ML estimates for real and hypothetical materials (not first-principles results):

ML-r2SCAN gives Fe$_{4}$Cu$_{2}$Ni$_{5}$ in P-1 a maximum Drude plasma frequency of 5.86 eV. ML-r2SCAN predicts that ZnPt$_{4}$Sr$_{2}$Ge$_{3}$ in P-4m2 has a total density of states (TDOS) at E$_{F}$ of 0.504 per eV per atom. ML-r2SCAN predicts that GaInTm in P-62m has a reflectance (λ = 650 nm) of 58.8 %. ML-r2SCAN gives AlNi3Bi3Pd12W in P4/mmm a cohesive energy (E$_{coh}$) of 4.29 eV/atom. ML-r2SCAN predicts that Pt$_{2}$CaBa$_{3}$O$_{9}$ in P-3m1 has a magnetic moment per atom of 0.146 μB/atom. ML-r2SCAN predicts that Sn$_{4}$IrNi$_{3}$Sr$_{2}$ in R-3m has an interconnect figure of merit ρλ of 16.5 ×10⁻¹⁶ Ω m². ML-r2SCAN gives Mg$_{13}$GeO$_{12}$ in R-3m a cohesive energy (E$_{coh}$) of 5.07 eV/atom. ML-r2SCAN predicts that Co$_{9}$NiCr$_{2}$ in P4/mmm has a longitudinal wave velocity of 5.90 km/s. ML-r2SCAN predicts that the (011) surface of Sc3BiO7 in Cmcm has an estimated energy gap at the surface of 1.36 eV. ML-r2SCAN predicts that BiLa$_{3}$Se$_{3}$ in P2$_{1}$3 has an elastic tensor component C$_{11}$ of 111 GPa. ML-r2SCAN predicts that Zn$_{2}$PdLa$_{3}$ in Cmmm has an Im ε$_{inter}$ at ħω = 1.5 eV of 21.5. ML-PBEsol gives Ca$_{4}$BS$_{3}$ in R-3m an elastic modulus (E) of 84 GPa.